# A fitted model's guesses for real and hypothetical materials

Compound	Space group	System	Functional	Remark	Result
ScTaO4	Pbcn	V on Ta's site, in the growth that favours it most	ML-r²SCAN with HSE06 band edges	further charges may be stable	formation energy with Fermi level in mid gap 0.9 eV
LaAsBi	Cmcm, No. 63	(151) surface	ML-DFT-r2SCAN	-	work function 3.6 eV
Pr₃Gd₄Al₂Ir₃O₁₈	Pnma, No. 62	(001) surface, from the bulk band edges	ML-DFT-r2SCAN	4f levels left out	ionization energy 4.1 eV
interface of InAs₀.₇₅Sb₀.₂₅ with Al₀.₂₅Ga₀.₇₅As₀.₃₇₅Sb₀.₆₂₅ on InAs(001)	-	-	ML-HSE06+SOC	this method failed a lab check	hole barrier from the first layer into the second -0.1 eV
P63/mmc Co(0001) on Cmcm Ta3N5(023)	-	-	ML-r²SCAN+rVV10 with HSE06 band edges	this method failed a lab check	electron barrier 0.2 eV
Ni₂AlZr₂N₅	R3m, No. 160	-	ML-DFT-r2SCAN	-	predicted band gap 0.1 eV
NdLuTi₂O₇	Ima2, No. 46	-	ML-DFT-r2SCAN	-	energy of formation -3.6 eV/atom
BaSn₂ClF₅	P4/nmm, No. 129	-	ML-DFT-HSE06	-	predicted band gap 3.8 eV
MgS/Al0.1875Ga0.8125P0.5Sb0.5 on Zn0.875Cd0.125Se(001)	-	-	ML-HSE06+SOC	this method failed a lab check	hole barrier from the first layer into the second -2.5 eV
Mg₇Be₄CN₆	P4̄2m, No. 111	-	ML-DFT-r2SCAN	-	electronic permittivity by r2SCAN 5.1
W(110) on MoSi2(110) (molybdenum disilicide structure)	-	-	ML-r²SCAN+rVV10	this method failed a lab check	work of separation 5.1 J/m²
LiGeTlO3	P63	-	ML-DFT-HSE06	-	electronic permittivity 3.6
Os (0001)/Si₂N₂O (110) stack	-	-	ML-r²SCAN+rVV10 with HSE06 band edges	-	electron barrier 4.3 eV
BaCaZnP2	Cmc21	-	ML-r²SCAN+rVV10	-	hole mass 0.5 m_e
4H-SiC/a-TaO₂.₁₄P₀.₂₄ interface	-	-	ML-r²SCAN with hybrid band edges	a learned potential made the glass; this method failed a lab check	electron barrier 0.5 eV
Y₂Mg₄C₃Se	P2/c, No. 13	(111̄) surface	ML-DFT-r2SCAN	-	surface energy 0.9 J/m2
C5H16N2O11S2U	P-1	-	ML-r²SCAN+rVV10	-	predicted band gap 2.6 eV
CaLu₃Co₁₁B₆C₁₆	R3m, No. 160	-	ML-DFT-r2SCAN	-	shear modulus 126 GPa
B₃Te₂Ir₃Se₂	P1, No. 1	(010) surface	an ML model of the study of adsorption in HSE06 (starting from r²SCAN's structures)	-	adsorption energy of CH3 by HSE06 0.3 eV
3C-SiC/a-AlO₁.₂₉N₀.₁₄ interface	-	-	ML-r²SCAN with hybrid band edges	a learned potential made the glass; this method failed a lab check	electron barrier 2.3 eV
Hf₂Si on AlP (110)	-	-	ML-r²SCAN with HSE06 band edges	this method failed a lab check	electron barrier 0.5 eV
Bi₂Mo₄O₁₅	P2₁/c, No. 14	-	ML-DFT-r2SCAN	-	electronic permittivity 5.0
CrCuTeW	P3m1, No. 156	(112̄0) surface	ML-r²SCAN+rVV10	-	surface energy 1.2 J/m2
Y2CuZn	P21/m	-	ML-DFT-r2SCAN	-	plasma energy in r2SCAN 3.0 eV